crystal  symmetry  case  theory  remark  result
non-crystalline La0.84Sr0.16O1.42  -  -  ML-r2SCAN+rVV10  a learned potential made the glass  formation energy -3.54 eV/atom
orthorhombic Si2N2O(110) covered by cubic GaSb(110)  -  -  ML-r2SCAN+rVV10 with HSE06 band edges  -  valence offset (film less substrate) 2.41 eV
YMgWSb  Cmcm  -  ML-r2SCAN+rVV10  -  bulk modulus 87 GPa
monoclinic Bi(HSeO3)(SeO3)  Cc  Mg_Bi defect, in the growth that favours it most  ML-r2SCAN+rVV10 with HSE06 band edges  further charges may be stable  formation energy with Fermi level in mid gap 0.41 eV
non-crystalline As27Sb29Si8Te36  -  -  an ML model of a learned potential  -  density 5.47 g/cm³
Sr0.5Pb0.5Zr0.75Hf0.25O3/BiScO3 on K0.5Ag0.5TaO3(001)  -  -  an ML model of a dielectric-dependent hybrid + spin-orbit coupling  this method failed a lab check  hole barrier from the first layer into the second 0.02 eV
La4BiSbTe2  P-6  -  ML-r2SCAN+rVV10  -  estimated band gap 0.00 eV
monoclinic SrZnBeO3  Cc  V_Sr migration, ion charge: 3, path: the easiest  ML-r2SCAN on a learned potential's paths  -  migration barrier 1.88 eV